Machine-learning estimates, not calculations

compound & theory & remark & work of separation [J/m²] \\
\hline
β-W(110) on rhombohedral B₆As(101̄1) & surrogate r2SCAN+rVV10 & this method failed a lab check: work of separation & 3.61 \\
Fddd TiGe2(111) on Fm-3m RbCl(110) & surrogate r2SCAN+rVV10 & this method failed a lab check: work of separation & 0.26 \\
fcc Pt(100) on Pu2C3-type Y₂C₃(100) & surrogate r2SCAN+rVV10 & - & 3.93 \\
rock-salt InTe(110) on chalcopyrite AgAlTe₂(101) & surrogate r2SCAN+rVV10 & this method failed a lab check: work of separation & 0.48 \\
rhombohedral Y₂C(0001) on orthorhombic Fe₃Al₂Si₄(001) & surrogate r2SCAN+rVV10 & - & 3.19 \\
orthorhombic V₆Si₅(110) on bcc Ta(110) & surrogate r2SCAN+rVV10 & - & 4.54 \\
cubic Co₂MnSi(110) on delafossite PtCoO₂(011̄2) & surrogate r2SCAN+rVV10 & - & 2.76 \\
tetragonal LaCuOSe(101) on cubic ZnS(110) & surrogate r2SCAN+rVV10 & - & 0.48 \\